Estimates, from a fitted model

# ML-estimated thermal conductivity λ [W/(m K)]; ML-estimated shear modulus G [GPa]
CeSbS2O 0.91 29.6
AlGeTe3 1.05 16.1
Ba4NdEu6B7O22 2.24 36.8
AsKO6W (Pnma) 2.43 35.0
Cu0.45Na0.375Ag0.125InTe2 0.87 12.3
SrNb2H12 6.5 19.5
Na2ZrTeO6 3.73 86
CoCl 3.85 14.3
CuCl2O8 2.09 10.7
potassium erbium zinc sulfide K5Er3Zn3S10 1.69 22.0
ScTe2Cu 1.97 25.3
scandium zirconium selenide Sc2ZrSe5 1.78 31.1
Cs3Bi2I6Br3 0.201 6.8
Rb2SnP2O8 1.85 31.2
cadmium fluoride CdF 4.55 19.6
EuMg2As2 4.72 37.0